Values estimated by a neural network:

Formula, Symmetry, Method, Remark, Excess of the least direct gap over the band gap by DD-r2SCANH [eV]
SrTeSe2, Pm, ML-DD-r2SCANH with spin-orbit coupling, -, 0.03
rhombohedral Sc₃YO₆, "R-3, #148", ML-DD-r2SCANH, -, 0.03
ZnAsO2F, P21/m, ML-DD-r2SCANH with spin-orbit coupling, -, 0.31
rhombohedral CeSc₃Bi₄S₁₂, "R3c, #161", ML-DD-r2SCANH, -, 0.06
orthorhombic SrLuHO₂, "Cmc2₁, #36", ML-DD-r2SCANH with spin-orbit coupling, -, 0.25
orthorhombic BaTmHO₂, "P2₁2₁2₁, #19", ML-DD-r2SCANH with spin-orbit coupling, 4f levels left out, 0.06
orthorhombic ScAsS₃, "Cmc2₁, #36", ML-DD-r2SCANH with spin-orbit coupling, -, 0.31
trigonal LiHfNbSn₃O₁₁, "P-3m1, #164", ML-DD-r2SCANH with spin-orbit coupling, -, 0.07
rhombohedral BaCe(GdO₃)₂, "R-3, #148", ML-DD-r2SCANH with spin-orbit coupling, -, 0.04
Cu2MgIn2S5, Cm, ML-DD-r2SCANH with spin-orbit coupling, -, 0.00
MgCdZn2Te4, I-42m, ML-DD-r2SCANH with spin-orbit coupling, -, 0.00
orthorhombic Na₄Y₃Zr₆ScTi₂O₂₄, "Imm2, #44", ML-DD-r2SCANH with spin-orbit coupling, -, 0.01
K6NaCu7Te7, P63/m, ML-DD-r2SCANH with spin-orbit coupling, -, 0.01
orthorhombic Zn₄O₃S, "Pmm2, #25", ML-DD-r2SCANH with spin-orbit coupling, -, 0.01
Cu2MgGeO2S2, C2, ML-DD-r2SCANH with spin-orbit coupling, -, 0.01
monoclinic Al₂GeS₄, "C2/m, #12", ML-DD-r2SCANH with spin-orbit coupling, -, 0.48